Rough figures, taken from calculations and perturbed at random

Calculations on F on O's site next to W on In's site in crystalline InGaZnO4, with Ga and Zn ordered in rows with approximate HSE06 (remark: F_O–W_In(+4) may not be converged; W_In(+3) may not be converged) yield a binding energy (positive if they attract) (F_O(+1) + W_In(+3) → F_O–W_In(+4)) of -1.17 eV.
With approximate HSE06, we obtain for one In atom in place of a host Hf atom next to La substituting for Hf in monoclinic HfO2 (remark: the host may rearrange around In_Hf–La_Hf(+2); the host may rearrange around In_Hf(+1); the host may rearrange around La_Hf(+2)) a Fermi-level-dependent binding energy at the host's own trapped hole's level of 0.97 eV.
With approximate HSE06, we obtain for C substituting for S directly beside a single Mo atom replacing W in 2H-WS2 (space group P63/mmc) an equilibrium binding energy at the valence band's top of -0.17 eV.
Calculations on the Ga_Mg-Ga_Mg pair in MgO (space group Fm-3m) with approximate HSE06 yield a binding energy (positive if they attract) (Ga_Mg(-1) + Ga_Mg(+1) → Ga_Mg–Ga_Mg(0)) of 0.39 eV.
Calculations on Pt occupying one Si site adjacent to one Zn atom in place of a host Si atom in silicon with approximate HSE06 yield a defect-pair binding energy for Pt_Si(+1) + Zn_Si(-1) → Pt_Si–Zn_Si(0) of 2.12 eV.
With approximate HSE06, we obtain for a nearest-neighbor pair of Ge at a Ga site and Ge replacing a Ga atom in hexagonal GaN a neutral complex dissociation energy of -0.21 eV.
Calculations on N on O's site next to Zr on Ga's site in beta-Ga2O3 (space group C2/m) with approximate HSE06 (remark: N_O–Zr_Ga(+5) may not be converged; the host may rearrange around N_O–Zr_Ga(+5)) yield a binding energy at E_F = the host's own trapped hole's level of -2.17 eV.
Calculations on a nearest-neighbor pair of a vacant Y site and N on the O site in cubic Y2O3 with approximate HSE06 yield a reaction energy gain for N_O(0) + v_Y(0) → N_O–v_Y(0) of 4.64 eV.
With approximate HSE06, we obtain for the La_Zr-Ti_Zr pair in monoclinic ZrO2 (space group P21/c) (remark: the host may rearrange around La_Zr–Ti_Zr(+2); the host may rearrange around La_Zr(+1)) a binding energy of the complex formed via La_Zr(+1) + Ti_Zr(+1) → La_Zr–Ti_Zr(+2) of 0.35 eV.
With approximate HSE06, we obtain for a vacancy left by a missing O atom in the first coordination shell of H at an interstitial site in orthorhombic Si2N2O (remark: the atom fills the vacancy) a binding energy for E_F pinned at mid-gap of 0.72 eV.
Calculations on the first-neighbour pair formed by N occupying one Te site and a single N atom replacing Te in sphalerite ZnTe with approximate HSE06 yield a binding energy (positive if they attract) (N_Te(-1) + N_Te(-1) → N_Te–N_Te(-2)) of -1.04 eV.
Calculations on fluorine in place of one oxygen atom next to a vacancy on the oxygen site in quartz-type GeO2 with approximate HSE06 yield a binding energy with pair and constituents neutral of 0.33 eV.